Estimates, from a fitted model

For each compound: ML-estimated forbidden gap [eV]; ML-estimated melting temperature [K]; ML-estimated thermal conductivity [W/(m K)]
K3Ga3Ge7Te20 = 1.0 796 0.64
CaGeN2 = 3.7 1812 13
Li10Co4Ge4S17 = 2.2 1203 3.4
RbLu$_2$Cu$_3$S$_5$ (space group Cmcm) = 2.2 1470 1.2
Bi1.74Br9Cs3Sb0.26 = 2.5 962 0.23
Ag$_2$MgGeS$_4$ = 2.7 1169 0.66
NH$_6$SiBSn$_2$Cl$_2$ = 3.9 466 1.1
CeRbTeS = 2.3 1592 1.2
RbNb$_3$Re$_2$O$_{12}$ = 1.9 1547 2.3
Ta3F4Cl4 (space group P-3m1) = 1.6 966 3.7
ZnSi$_2$ = 0.9 983 16
NdHS = 2.2 1820 3.4
FeN$_2$S$_3$O$_4$ = 3.0 598 3.4
La$_{1.75}$Sr$_{0.25}$NiO$_4$ = 3.5 2139 2.4
Zn$_{0.3}$Mg$_{0.7}$Ga$_2$S$_4$ (space group Fd-3m) = 3.0 1348 2.5
Sn$_2$SbS$_{1.7}$Se$_{0.3}$I$_3$ = 1.6 676 0.49
ZnAl2S3.94Se0.06 = 3.6 1521 3.8
Ga$_6$Te$_{10}$Ge$_{0.75}$Pb$_{0.25}$ = 1.0 968 1.1
ZnSiAg$_2$Se$_4$ = 2.4 1113 0.43
Ba$_{0.1}$Be$_{1.9}$SeS = 3.7 1943 13
CoSbO$_3$ = 2.4 1488 4.7
Rb$_2$P$_3$O$_8$ = 7.1 898 1.5
Ba2.4Ca0.6Bi4S9 = 1.2 1242 0.58
Bi$_2$ErS$_4$I = 1.3 1293 0.59